GaRhF6 (space group R-3) was studied in ML-HSE06, where its predicted bandgap equals 4.22 eV.
CoInS3 (space group P6_3mc, hexagonal) was studied in ML-G0W0 with spin-orbit coupling, where its predicted bandgap equals 1.29 eV.
PdLiKCl4F2 (space group Pm, monoclinic) was studied in ML-HSE06, where its predicted bandgap equals 2.23 eV.
PtPdAgF6 (space group P4_2nm, tetragonal) was studied in ML-GW (G₀W₀@r2SCAN), where its predicted bandgap equals 1.28 eV.
Within ML-HSE06, Rb6OTe2 (space group P-3m1, trigonal) is found to have a predicted bandgap of 2.41 eV.
P26H26ClN3O3 (space group P1, triclinic) was studied in ML-HSE06, where its predicted bandgap equals 3.54 eV.
Within ML-HSE06, TiVP3O12 (space group R3c, rhombohedral) is found to have a predicted bandgap of 2.70 eV.
K2AcIrO6 (space group C2/m) was studied in ML-HSE06, where its predicted bandgap equals 0.64 eV.